Surrogate-model predictions

compound, functional, work per unit area to separate the interface into two free surfaces [J/m²]
Mo3Te4 (11-20) [R-3]/Zr (0001) [P63/mmc] junction, surrogate r2SCAN+rVV10, 2.18